Cu3SiTi2 (P6_3/mmc), (10-12) slab | an ML model of the study of adsorption in HSE06+D4 (starting from r²SCAN's structures) | ΔE_H* (HSE06+D4) -0.88 eV
ScNi5/GaP(110) | ML-r²SCAN | interface energy -0.11 J/m²